W₃MgCs₄O₁₂(010) surface (P-1), from the bulk band edges by ML-hybrid DFT (HSE06) -> electron affinity 0.29 eV